Estimated by a model fitted to DFT

{"compound": "monoclinic ZrO2", "system": "vacancy-mediated Ca_Zr (V_Zr partner) in the -6 charge state", "method": "estimated r2SCAN", "activation energy for migration [eV]": 2.45}